Predictions of a model fitted to DFT for possibly hypothetical materials (not calculations)

monoclinic Pd8In2Sb (20-1) surface in C2/m | an ML model of the study of adsorption in HSE06+D4 (starting from r2SCAN's structures) | HSE06-D4 E_ad of S: -1.24 eV
hexagonal VPd3Pt3 (10-11) surface in P63/m | ML-RPBE | adsorption energy of atomic hydrogen at the GGA-RPBE level: -0.41 eV
cubic ZrTi3N4 (100) surface in Pm-3m | ML-BEEF-vdW, on RPBE's structures | adsorption energy ΔE_O calculated with the BEEF-vdW functional: -0.99 eV
Pd13As2 in Pnma, (100) surface | ML-BEEF-vdW, on RPBE's structures | adsorption energy ΔE_H calculated with the BEEF-vdW functional: -0.35 eV
rhombohedral HfMoC2 (10-14) surface in R-3m | an ML model of the study of adsorption in HSE06 (starting from r2SCAN's structures) | ΔE_ads(OH) at the HSE06 level: -0.64 eV
rhombohedral Pd3Au2 (0001) surface in R-3m | ML-RPBE | RPBE-calculated adsorption energy E_ads for CO: -0.47 eV
YCu4Ge2 in P42/mnm, (211) surface | an ML model of the study of adsorption in HSE06 (starting from r2SCAN's structures) | energy of hydrogen adsorption with the Heyd–Scuseria–Ernzerhof (HSE06) functional: -0.42 eV
ZrC in Fm-3m, (100) surface | ML-RPBE | adsorption energy of atomic hydrogen at the GGA-RPBE level: -0.50 eV